Estimates, from a fitted model

For each compound: ML-estimated a lattice parameter [Å]; ML-estimated volume modulus [GPa]; ML-estimated melting point [K]; ML-estimated formation energy [eV/atom]
TbSnB2 (terbium tin boride) (Fm-3m) | 5.723, 117, 1985, -0.54
Cs$_{5}$P$_{5}$Fe$_{0.9}$Sn$_{0.1}$F$_{6}$O$_{13}$ (P4/nmm, #129) | 9.29, 26.4, 865, -2.7
Cr$_{2}$N$_{8}$Na$_{14}$O (P$\bar{3}$, #147) | 7.81, 48.3, 1027, -0.50
Cu$_{3}$Ge$_{7}$ (Im$\bar{3}$m, #229) | 7.95, 87, 681, 0.04
KPr$_{0.97}$Ga$_{0.03}$Te$_{4}$ (P4/nbm, #125) | 7.37, 28.8, 1200, -1.1
Cs$_{0.52}$Li$_{0.48}$Ru$_{4}$O$_{8}$ (I4/m, #87) | 9.60, 155, 1493, -1.3
F$_{6}$H$_{8}$N$_{2}$Pd (P6$_{3}$mc, #186) | 6.096, 23.7, 428, -1.2
W$_{5}$Ga$_{2.5}$B$_{0.5}$ (I4/mcm, #140) | 7.94, 263, 2009, -0.05
Mo2Nb (I4/mmm) | 4.181, 242, 2586, -0.05
BiCN$_{2}$ (P6$_{3}$/mmc, #194) | 4.381, 55, 918, 0.32
Hg5Y (P6/mmm) | 5.496, 63, 864, -0.32
CsFe$_{2}$Si$_{2}$ (I4/mmm, #139) | 4.215, 38.6, 1216, -0.12
MgPt$_{2}$ (P6$_{3}$/mmc, #194) | 5.211, 172, 1805, -0.60
BaMg$_{2}$OSb$_{2}$Sr (I4mm, #107) | 4.613, 46.1, 1581, -1.5
Cs$_{2}$HfLi$_{6}$O$_{6}$ (R$\bar{3}$, #148) | 6.38, 57, 1344, -2.3
Pd$_{13}$Zn$_{2}$Zr$_{3}$ (R$\bar{3}$m, #166) | 4.161, 169, 1637, -0.68
LaSbSe (P4/nmm, #129) | 4.293, 69, 1805, -1.6
Ca$_{4}$LiO$_{28}$Sr$_{3}$V$_{7}$Zn$_{3}$ (P6$_{3}$mc, #186) | 7.99, 86, 1429, -2.8
Co$_{3}$GeLi$_{4}$ (R32, #155) | 6.51, 61, 1013, -0.18
intermetallic NdNi3Mg2 (P6/mmm) | 5.926, 85, 1250, -0.29
Cl$_{2}$N$_{2}$O$_{6}$Pt (P4/mnc, #128) | 8.52, 16.2, 430, -0.27
As$_{9}$Co$_{4}$Ge$_{3}$La (Im$\bar{3}$, #204) | 8.17, 116, 1343, -0.41
BaIn9Ru2 (P6/mmm) | 8.71, 62, 1134, -0.26
MoS$_{1.9}$Se$_{0.1}$ (P6$_{3}$/mmc, #194) | 3.175, 54, 1540, -1.0
Na$_{6}$Rb$_{2}$Se$_{6}$ (P6$_{3}$/m, #176) | 7.86, 20.4, 924, -1.1
Br$_{2}$ITl (R$\bar{3}$m, #166) | 6.79, 13.2, 448, -0.54
SrIr$_{0.913}$Sb$_{1.6}$Sn$_{0.4}$ (P4/nmm, #129) | 6.81, 70, 1553, -0.70
Co$_{3}$ErSi$_{2}$ (P6/mmm, #191) | 5.487, 177, 1901, -0.68
Br$_{5}$K$_{3}$Zn (I4/mcm, #140) | 9.43, 13.6, 773, -1.8
SmTe$_{4}$Zn$_{3}$ (Pm$\bar{3}$n, #223) | 7.57, 44.3, 1299, -0.9
PdZn$_{2}$ (I4/mcm, #140) | 6.46, 120, 1053, -0.45
Tb$_{4}$Tl$_{3}$ (I$\bar{4}$3d, #220) | 9.63, 60, 1503, -0.47